ML-r²SCAN gives Ba7HfCoGeIr (Imm2) a spin polarisation at Fermi level of -2 %.
ML-r²SCAN gives La2CoAu (Imm2) an interband ε2 (1.5 eV) of 27.
ML-r²SCAN gives K4Na4La7ScSe16 (Cmcm) (at 300 K) a lattice thermal diffusivity of 1.1 mm²/s.
ML-r²SCAN predicts that tetragonal ScIr2W2 (P4/mbm) has a unscreened plasma energy of free electrons of 3.9 eV.
ML-r²SCAN gives tetragonal Li3ReN3 (P43212) an electron mass (in the ab plane) of 3 m_e.
ML-r²SCAN gives orthorhombic HoCu3O2(SO3)2Cl (Pmmn) (evaluated at temperature T = 300 K) a tunnelling percent of conductivity of 41.
ML-r2SCAN+rVV10 and r2SCAN predicts that monoclinic Sc2CaTe4 (C2/m) has a strongest infrared line of 181 cm-1.
ML-r²SCAN predicts that the (001) surface of Bi3NbO7 (P-1) (from the bulk band edges) has an electron affinity of 3.1 eV.
ML-r²SCAN gives monoclinic SrAu3Si2 (C2/m) a longitudinal sound speed of 3.6 km/s.
ML-r2SCAN+rVV10 and r2SCAN predicts that rhombohedral Sr2SiS4 (R3c) has a largest thickness coupling k2 of 5.6 %.
ML-r2SCAN shifted to the HSE06 gap predicts that monoclinic Ag2ThO2(BO4)2 (C2/m) has a direct absorption at 589 nm of 0 per μm.
ML-r2SCAN+rVV10 shifted to the HSE06 gap predicts that monoclinic Ga3P4 (C2) has a direct absorption at 589 nm of 2 per μm.